Machine-learning estimates, not calculations

At the estimated r2SCAN+rVV10 level, rhombohedral Ni3S2(21-31)/tetragonal Ni3P(110) shows a work of separation of 1.6 J/m². According to estimated r2SCAN+rVV10, tetragonal Zr2Si(001)/cubic Mg3NF3(100) (remark: this method failed a lab check: work of separation) has a work of separation of 1.7 J/m². According to estimated r2SCAN+rVV10, I4/mcm Nb5Si3(100) on Im-3m Na(110) has a work of separation of 1.3 J/m². According to estimated r2SCAN+rVV10, orthorhombic CrB(010)/orthorhombic Ca2SnO4(111) (remark: this method failed a lab check: work of separation) has a work of separation of 2.1 J/m². According to estimated r2SCAN+rVV10, cubic ScAl3(111)/monoclinic CaGa4O7(110) (remark: this method failed a lab check: work of separation) has a work of separation of 2 J/m². At the estimated r2SCAN+rVV10 level, tetragonal CaGeN2(110)/orthorhombic TlF3(101) shows a work of separation of 2.3 J/m². At the estimated r2SCAN+rVV10 level, cubic Pt(110)/orthorhombic Bi2SiO5(110) (remark: this method failed a lab check: work of separation) shows a work of separation of 1.4 J/m². According to estimated r2SCAN+rVV10, tetragonal TaP(101)/orthorhombic Nb5B6(010) has a work of separation of 4 J/m². At the estimated r2SCAN+rVV10 level, R-3m AgScO2(01-12) on F-43m YNiSb(100) shows a work of separation of 1.5 J/m². At the estimated r2SCAN+rVV10 level, hexagonal BaAgSb(10-10)/trigonal PtS2(0001) shows a work of separation of 0.8 J/m². According to estimated r2SCAN+rVV10, Li(110)/Sn-terminated Zr2SnC(0001) (remark: this method has passed no lab check, and failed one on pairs that react) has a work of separation of 2.3 J/m². At the estimated r2SCAN+rVV10 level, hexagonal NbB2(10-11)/cubic BN(111)A (remark: this method failed a lab check: work of separation) shows a work of separation of 2.6 J/m². According to estimated r2SCAN+rVV10, orthorhombic CuTe(001)/trigonal SnSe2(0001) (remark: this method failed a lab check: work of separation) has a work of separation of 0.3 J/m². At the estimated r2SCAN+rVV10 level, Ir(001)/OsB2(210) (remark: this method has passed no lab check, and failed one on pairs that react) shows a work of separation of 4.4 J/m². At the estimated r2SCAN+rVV10 level, hexagonal YB2(10-11)/cubic HoHg(100) shows a work of separation of 2.5 J/m². At the estimated r2SCAN+rVV10 level, cubic MgAu(110)/orthorhombic CuSe2(101) shows a work of separation of 1.2 J/m².